# Estimates from a network trained on simulations for known or invented materials

[ML-DFT (r2SCAN)] NiV (P-6m2, no. 187): bulk modulus = 217 GPa
[ML-r2SCAN+rVV10] 1L-arsenene/titanium ditelluride interface: unrelaxed work of separation = 0.25 J/m²
[ML-DFT (r2SCAN)] MgCoNi12Sn11 (Pmm2): estimated band gap = 0.00 eV
[ML-DFT (r2SCAN)] a-SnMgON (27 at.% Sn, 18 at.% Mg, 21.5 at.% O and 33.6 at.% N) (remark: a learned potential made the glass): static dielectric constant = 15.9
[ML-DFT (r2SCAN)] NiMg4O5 (I4/m, no. 87), (0 0 1) surface plane: ionization potential = 4.71 eV
[ML-r2SCAN+rVV10] lanthanum bismuthide (100) (Fm-3m)/dicalcium germanide (001) (Pnma) stack (remark: this method failed a lab check): work of separation = 0.91 J/m²
[ML-r2SCAN+rVV10 with HSE06 band edges] hafnium(0001)/potassium chloride (110) (rock salt type) interface: electron barrier = 1.49 eV
[ML-DFT (r2SCAN)] Sr3HgHo2 (Cmmm, no. 65), (0 1 0) surface plane: surface energy = 0.48 J/m2
[ML-DFT (r2SCAN)] crystalline Pt3W–zirconia interface, with 4.5 O/nm² at the interface (remark: a learned potential made the glass; this method failed a lab check): effective work function = 5.22 eV
[ML-r2SCAN+rVV10 with HSE06 band edges] 1L-MoTe2/bismuth(01-12) interface (remark: this method failed a lab check): electron barrier = 0.51 eV
[ML-DFT (r2SCAN)] iridium monosilicide on top of gallium antimonide (110): interface energy = 1.01 J/m²
[ML-DFT (r2SCAN)] LaSn2Al2C (P4/mmm): bulk modulus = 85 GPa